{"formula": "Na4Ti5O12", "sg": "No. 164", "xc": "ML-r2SCAN", "amorphous limit of the lattice thermal conductivity [W/m·K]": 1.72}
{"formula": "Fe5Cu22Pd7Pt20", "sg": "No. 191", "xc": "ML-r2SCAN", "remark": "probably metallic, and in good metals electrons carry most of the heat", "amorphous limit of the lattice thermal conductivity [W/m·K]": 0.86}
{"formula": "W2FeRhN", "sg": "No. 157", "xc": "ML-r2SCAN", "remark": "probably metallic, and in good metals electrons carry most of the heat", "amorphous limit of the lattice thermal conductivity [W/m·K]": 1.19}
{"formula": "BeSi3B21P3", "sg": "No. 6", "xc": "ML-r2SCAN", "amorphous limit of the lattice thermal conductivity [W/m·K]": 3.06}
{"formula": "BaSr2Ca3Sb3P", "sg": "No. 72", "xc": "ML-r2SCAN+rVV10", "amorphous limit of the lattice thermal conductivity [W/m·K]": 0.467}
{"formula": "Hf2Ni2Co4C", "sg": "No. 139", "xc": "ML-r2SCAN", "remark": "probably metallic, and in good metals electrons carry most of the heat", "amorphous limit of the lattice thermal conductivity [W/m·K]": 1.23}
{"formula": "Ba5GeSn2", "sg": "I4/mcm", "xc": "ML-r2SCAN", "remark": "probably metallic, and in good metals electrons carry most of the heat", "amorphous limit of the lattice thermal conductivity [W/m·K]": 0.292}
{"formula": "Cs2LiAsO4", "sg": "No. 36", "xc": "ML-r2SCAN", "amorphous limit of the lattice thermal conductivity [W/m·K]": 0.530}
{"formula": "VSe3", "sg": "No. 11", "xc": "ML-r2SCAN+rVV10", "remark": "probably metallic, and in good metals electrons carry most of the heat", "amorphous limit of the lattice thermal conductivity [W/m·K]": 0.484}
{"formula": "DyNiSn", "sg": "P-62m", "xc": "ML-r2SCAN", "remark": "probably metallic, and in good metals electrons carry most of the heat", "amorphous limit of the lattice thermal conductivity [W/m·K]": 0.707}
{"formula": "LaMgRh2Ga2", "sg": "No. 164", "xc": "ML-r2SCAN", "remark": "probably metallic, and in good metals electrons carry most of the heat", "amorphous limit of the lattice thermal conductivity [W/m·K]": 0.770}
{"formula": "GaCrP2", "sg": "No. 164", "xc": "ML-r2SCAN", "remark": "probably metallic, and in good metals electrons carry most of the heat", "amorphous limit of the lattice thermal conductivity [W/m·K]": 1.05}